# Surrogate-model predictions for materials that may not exist

Calculations on the (01-11) surface of BaSrCaMgSi2O8 (space group P3m1) (from the bulk band edges) with ML-HSE06 yield an ionization potential of 5.7 eV.

With ML-HSE06, we obtain for the (001) facet of monoclinic Y₂Si₂O₇ (space group No. 14) (from the bulk band edges) an ionization potential of 8.3 eV.

Calculations on the (102) surface of BaCd3HgS10 (space group P2) (from the bulk band edges) with ML-r²SCAN+rVV10 yield an ionization potential of 5.3 eV.

With ML-r2SCAN, we obtain for the (102) facet of tetragonal Ge₄SiO₄Te₂Se₄ (space group No. 82) (from the bulk band edges) an ionization potential of 6.3 eV.

With ML-r2SCAN, we obtain for the (001) facet of orthorhombic Ba₂WO₅ (space group No. 62) (from the bulk band edges) an ionization potential of 4.0 eV.

With ML-HSE06, we obtain for the (100) facet of monoclinic AuP₂ (space group No. 14) (from the bulk band edges) an ionization potential of 4.8 eV.

With ML-r2SCAN, we obtain for the (10-11) surface of CaCO3 (space group R-3c) (from the bulk band edges) an ionization potential of 6.4 eV.

With ML-HSE06, we obtain for the (100) facet of orthorhombic BaMgGe (space group No. 62) (from the bulk band edges) an ionization potential of 1.7 eV.